Estimates for ideal, clean interfaces

| crystal | theory | remark | result |
|---|---|---|---|
| PtSn₂(111)/GaAs(110) | ML-r²SCAN+rVV10 | this method failed a lab check: work of separation | interface separation energy 0.71 J/m2 |
| ScGe(111)/Cu₃Ge(001) | ML-r²SCAN+rVV10 | - | interface separation energy 2.06 J/m2 |
| AgInS₂(101)/ZnIn₂Te₄(100) | ML-r²SCAN+rVV10 | - | interface separation energy 0.53 J/m2 |
| Pm-3m MgPd(110) on F-43m AgI(110) | ML-r²SCAN+rVV10 | this method failed a lab check: work of separation | interface separation energy 1 J/m2 |
| LaNbO₄(221̄)/Bi₄O₇(010) | ML-r²SCAN+rVV10 | - | interface separation energy 0.95 J/m2 |
| Fm-3m Co2MnSn(100) on P63mc AlN(10-10) | ML-r²SCAN+rVV10 | this method failed a lab check: work of separation | interface separation energy 2.8 J/m2 |
| Fdd2 Y3Ge5(010) on P63/mmc Zr2InN(0001) | ML-r²SCAN+rVV10 | - | interface separation energy 2.98 J/m2 |
| Fm-3m NbN(100) on Fm-3m NaCl(100) | ML-r²SCAN+rVV10 | this method failed a lab check: work of separation | interface separation energy 0.35 J/m2 |
| Pb(001) on HfO2(101) (tetragonal zirconia structure) | ML-r²SCAN+rVV10 | this method failed a lab check: a work of adhesion's change between two substrates | work of interfacial separation per unit area 0.44 J/m2 |
| Pm-3m TmIn3(110) on P42/mnm SnO2(100) | ML-r²SCAN+rVV10 | this method failed a lab check: work of separation | interface separation energy 2.27 J/m2 |
| NiS(112̄0)/PrCd(100) | ML-r²SCAN+rVV10 | - | interface separation energy 3.49 J/m2 |
| TaN(101̄0) (P6̄m2)/HfSiO₄(110) | ML-r²SCAN+rVV10 | this method failed a lab check: work of separation | interface separation energy 1 J/m2 |
| LaRu₂(111)/tetragonal MoO₂(101) | ML-r²SCAN+rVV10 | - | interface separation energy 2.75 J/m2 |
| MgPd(100)/NbGa₃(001) | ML-r²SCAN+rVV10 | - | interface separation energy 2.97 J/m2 |
| AgMg(110) deposited on BaO(110) | ML-r²SCAN+rVV10 | this method failed a lab check: a work of adhesion's change between two substrates | work of interfacial separation per unit area 1.02 J/m2 |
| Hf₃AlN(001)/hexagonal GaN(0001)B | ML-r²SCAN+rVV10 | this method failed a lab check: work of separation | interface separation energy 3.33 J/m2 |